Source of all values: a machine-learned model estimating the named method's output, not calculations or measurements. Some random noise has been added.

We consider Ni on the Ga site complexed with vanadium on the Ga site in alpha-GaN, for which the estimated HSE binding energy (energy released on pairing) for neutral pair from neutral constituents is about 1.6 eV.
In the case of Cr(110) on Pd2Si(10-11) (Fe2P structure) with 1.3e15 F atoms per square centimetre trapped beneath the film (remark: this method has passed no lab check, and failed one on pairs that react), the relaxed film-substrate work of separation from estimated r2SCAN+rVV10 is 0.5 J/m2.
Within the estimated HSE approximation, the association energy (neutral pair from neutral constituents, > 0 is attractive) for Li on Si's site next to Ni on Si's site in zinc-blende SiGe (F-43m, an ordered alloy) takes the value about 0.3 eV.
The value we adopt for the estimated HSE E$_b$ (neutral pair from neutral constituents, positive = bound) of a vacancy on the Cd sublattice neighboring substitutional Mo on the Cd site in cadmium telluride is 1.4 eV.
Applied to Sn at a site normally held by W as a nearest neighbour of an empty W lattice site in monolayer WS2, estimated HSE gives the defect binding energy (pair and separate parts all uncharged, positive means bound) as 0.8 eV.
We report the estimated r²SCAN minimum segregation energy (interface minus semiconductor interior, at the most favourable site) for Be on a host lattice site at the interface of Ge(110) with an overlayer of Tl (remark: an idealized interface) as about -0.3 eV.
Based on estimated r²SCAN, the interfacial dopant segregation energy for an extra Ru atom between lattice sites sitting between the ScIr2 film and the Ge(111) surface (remark: an idealized interface) is estimated at -2.7 eV.
Question: For selenium at the oxygen position neighboring a cobalt interstitial in cassiterite (tin dioxide), what is the pair binding energy (neutral pair from neutral constituents, isolated defects minus complex) in estimated HSE? Answer: 0.61 eV.
For the binding energy (positive if they attract) (between neutral defects) of a defect pair of a gold interstitial defect and a manganese interstitial defect in zinc-blende Si0.5Ge0.5 (compositionally ordered alloy), estimated HSE yields 1.0 eV.
For reference, the estimated HSE binding energy (neutral pair from neutral constituents, > 0 is attractive) for Hf_i–Hf_Ge in rutile GeO2 (P4_2/mnm) is about -0.1 eV.
Our estimated HSE estimate of the binding energy E_b for neutral defects (> 0 is attractive) for a vacancy–Mn defect pair (V_Ga–Mn_In) in InGaZnO4 (IGZO) (P2/m, modeled as an ordered alloy) is 1.53 eV.
Entry for a lanthanum substitutional on silicon neighboring copper in an interstitial position in 4H-SiC: estimated HSE E_bind (energy released on pairing) for neutral defects = 3.1 eV.
The short answer is that the estimated HSE E_bind (energy cost of separating the pair) for neutral defects for the Si-Cl pair (SiS–ClS) in cubic ZnS is 3.1 eV.
With exchange and correlation described by estimated HSE, the pair binding energy for neutral defects (positive = bound) for a Re_W-Naᵢ pair in 2H-WS₂ is 1.2 eV.
The entry for the Al–B complex (Al_In–B_i) in bixbyite In2O3 records the estimated HSE binding energy (positive if they attract) (between neutral defects) as 1.0 eV.
For reference, the estimated HSE interstitial trapping energy for a single O interstitial added to a vacancy with four Te on neighbouring lattice sites in diamond cubic Si (remark: all defects neutral) is 0.9 eV.
